Q: What does ML-r²SCAN+rVV10 give for a bilayer of Nb2AgTe4 (remark: this method failed a lab check)?
A: The work of separation is 0.449 J/m2.

Q: What does ML-r2SCAN give for TaNbPt (Ama2)?
A: The modulus of rigidity is 106 GPa.

Q: What does ML-r²SCAN+rVV10 give for LiY2AgS4 (Cmm2, #35)?
A: The α_V/3 at 300 K is 14.9 10⁻⁶/K.

Task: estimate the ML-r2SCAN result for melilite-type Ba2ZnGe2O7.
Answer: static dielectric constant ε_0 9.0

Q: What does ML-r2SCAN give for Ge4Te3AuS3 (P63/mmc, #194)?
A: The K_0 is 27.3 GPa.

Q: What does ML-HSE06 give for Cs4NaKAs2 (P-6m2)?
A: The estimated bandgap energy is 0.54 eV.

Task: estimate the ML-r²SCAN+rVV10, quasi-harmonic to first order result for Ta3In2N (P3, #143).
Answer: average linear CTE at 300 K (r2SCAN) 7.7 10⁻⁶/K

Q: What does ML-r²SCAN with HSE06's shift give for a-Hf20.3Zr10.5Bi3O66.2 (remark: a learned potential made the glass; this method failed a lab check)?
A: The estimated band gap energy by the Tauc method is 4.63 eV.

Task: estimate the ML-r²SCANh result for ordered K0.5Li0.5SiBO4 (R3, #146).
Answer: electronic contribution to the dielectric constant 2.42

Task: estimate the ML-r²SCAN+rVV10 with HSE06 band edges result for monolayer SnSe2 on Pt(100) (remark: this method failed a lab check).
Answer: E_c − E_F at the interface 0.16 eV

Task: estimate the ML-r2SCAN result for a FeBe electrode on amorphous HfO2, with 4.5 O/nm² at the interface (remark: a learned potential made the glass; this method failed a lab check).
Answer: effective workfunction Φ_eff 4.09 eV

Task: estimate the ML-PBEsol+U result for CoB9O15 (P4/mbm, #127).
Answer: static dielectric constant ε_0 9.0